Surrogate-model predictions

Compound & Method & Remark & Work of separation [J/m2] \\
\hline
Pt2Ge3(201)/Rb2PtCl6(100) interface & ML-r2SCAN+rVV10 & this method failed a lab check: work of separation & 0.3 \\
PdF4(100)/Nb2O5(100) interface & ML-r2SCAN+rVV10 & - & 0.9 \\
F-43m InSb(111)A on Fm-3m Na2S(111) & ML-r2SCAN+rVV10 & - & 0.7 \\
P63/mmc Ti2AlC(0001) on Pm-3m MgAg(111) & ML-r2SCAN+rVV10 & - & 2.9 \\